At the ML-r2SCAN with hybrid band edges level, Hf0.8Be0.2O1.54N0.17 on a single-layer WS2 substrate (remark: a learned potential made the glass; this method failed a lab check) shows an electron barrier of 1.94 eV.

According to ML-r2SCAN with hybrid band edges, Ge0.7Si0.3O2 on an InAlAs2 substrate (remark: a learned potential made the glass; this method failed a lab check) has an electron barrier of 1.33 eV.

At the ML-r2SCAN with hybrid band edges level, Zn0.9B0.1O1.05 on a 4H-SiC substrate (remark: a learned potential made the glass; this method failed a lab check) shows an electron barrier of -1.57 eV.

At the ML-r2SCAN with hybrid band edges level, amorphous Zr0.7Ti0.3O2 on InSb (remark: a learned potential made the glass; this method failed a lab check) shows an electron barrier of 2.27 eV.

At the ML-r2SCAN with hybrid band edges, after melting in r2SCAN level, Y0.9La0.1O1.5 on an InAlAs2 substrate (remark: this method failed a lab check) shows an electron barrier of 1.64 eV.

According to ML-r2SCAN with hybrid band edges, Ti0.8Hf0.2O2 on a Ge substrate (remark: a learned potential made the glass; this method failed a lab check) has an electron barrier of 1.26 eV.

At the ML-r2SCAN with hybrid band edges level, Ho0.5Si0.5O0.7N0.7 on a GaN substrate (remark: a learned potential made the glass; this method failed a lab check; 4f levels left out) shows an electron barrier of 1.77 eV.

According to ML-r2SCAN with hybrid band edges, TiO2 on a Si3Ge substrate (remark: a learned potential made the glass; this method failed a lab check) has an electron barrier of 0.26 eV.